Estimates for ideal, clean interfaces

Crystal & Theory & Remark & Result \\
\hline
R-3 Mo3Te4(10-11) on Fm-3m ThN(110) & ML-estimated r2SCAN+rVV10 & - & work of interfacial separation 1.73 J/m² \\
CuAu(101) on Li-terminated LiAlO₂(101) (γ-LiAlO2 type) & ML-estimated r2SCAN+rVV10 & this method failed a lab check: a work of adhesion's change between two substrates & work of separation (WoS) 0.55 J/m² \\
rhombohedral LiPb(101̄1)/cubic VN(100) interface & ML-estimated r2SCAN+rVV10 & - & work of interfacial separation 1.18 J/m² \\
ε-GaSe(0001)/monoclinic Nb₂O₅(100) interface & ML-estimated r2SCAN+rVV10 & - & work of interfacial separation 0.27 J/m² \\
P213 PdGa(100) on I-42m Ag2BaGeS4(001) & ML-estimated r2SCAN+rVV10 & this method failed a lab check: work of separation & work of interfacial separation 0.99 J/m² \\
AgMg(110) on N-terminated TaN(101̄2) (tungsten carbide structure) & ML-estimated r2SCAN+rVV10 & this method has passed no lab check, and failed one on pairs that react & work of separation (WoS) 2.15 J/m² \\
orthorhombic AuSn₄(001)/hexagonal SrAg₅(0001) interface & ML-estimated r2SCAN+rVV10 & - & work of interfacial separation 1.46 J/m² \\
rock-salt InTe(100)/cubic GaAs(110) interface & ML-estimated r2SCAN+rVV10 & this method failed a lab check: work of separation & work of interfacial separation 0.45 J/m² \\
rhombohedral LiRhO₂(0001)/orthorhombic LaYO₃(110) interface & ML-estimated r2SCAN+rVV10 & - & work of interfacial separation 1.41 J/m² \\
trigonal Ti₃O(101̄0)/trigonal IrGe₄(0001) interface & ML-estimated r2SCAN+rVV10 & - & work of interfacial separation 3.45 J/m² \\
tetragonal Ba₂CaWO₆(112)/half-Heusler VFeSb(110) interface & ML-estimated r2SCAN+rVV10 & - & work of interfacial separation 2 J/m² \\
α-Pt₂Si(101)/rock-salt NdS(100) interface & ML-estimated r2SCAN+rVV10 & - & work of interfacial separation 1.99 J/m² \\
bcc Li(111)/tetragonal TiGa₃(101) interface & ML-estimated r2SCAN+rVV10 & - & work of interfacial separation 2.1 J/m² \\
orthorhombic NiGe(001)/C15 YRh₂(100) interface & ML-estimated r2SCAN+rVV10 & - & work of interfacial separation 3.69 J/m² \\
TiSi₂(001) (Fddd)/β-YSF(0001) interface & ML-estimated r2SCAN+rVV10 & this method failed a lab check: work of separation & work of interfacial separation 0.91 J/m² \\
Fm-3m Cu(100) on R-3m RbLaSe2(11-20) & ML-estimated r2SCAN+rVV10 & this method failed a lab check: work of separation & work of interfacial separation 1.05 J/m² \\